Estimates, from a fitted model

Table. ML-estimated energy gap [electron-volts].
Gd2CO4 is 5.23
CsEr₂Cl₇ (cesium erbium chloride) [P2₁/c, #14] is 6.57
Al3.68Ga0.32C3 is 2.31
AgAlSiS₄ is 3.63
AsPIr is 1.03
CsLaGeSe₄ is 2.54
Y₃AlSe₆ (yttrium aluminum selenide) [Cmc2₁, #36] is 2.38
Cd₁₂Ti₁₇(B₄O₂₉)₂ is 3.46
Zn₀.₉₆Hg₀.₀₄Te (zinc mercury telluride) is 2.00
CuGa₀.₄₆In₀.₅₄Te₂ (copper gallium indium telluride) is 1.13
Nb₀.₀₁V₀.₉₉S₂ (niobium vanadium sulfide) is 0.63
FeSiSe is 0.64
LaCd6P5 is 0.83
Nb₀.₅W₀.₅O₂ (niobium tungsten oxide) is 0.85
LiGdS₂ (lithium gadolinium sulfide) is 3.37
Ag2SnBiBr9 is 2.35
Ta₂Mn₀.₀₄Fe₀.₉₆AsO₅ is 1.19
AgScHfS₃.₆₈Se₀.₃₂ is 1.63
Gd₂BNaO₅ is 5.30
Yb₂Ni₃P₂O₁₁ is 3.45
K3NdSb2 is 0.91
AlBr₄Hg₂Sb [Pbcn, #60] is 2.32
FeOBr (iron(III) oxybromide) is 2.30
Ga₀.₉₆In₀.₀₄Se (gallium indium selenide) is 2.05
Ba₂BeN₂ (barium beryllium nitride) is 1.55
Gd₂Pd₂O₇ (gadolinium palladium oxide) is 1.56
Ho₃SbSe₃ is 0.97
Cu₀.₆₆Zn₂.₃₄InS₄ (copper zinc indium sulfide) is 2.21
Ba2Ca2Ta0.02Sb1.98O is 1.00
Ag7BRhF4 is 1.55
BiOCl₀.₄Br₀.₆ is 2.84
Cu2.06CdCr0.94Se4 [F-43m] is 0.99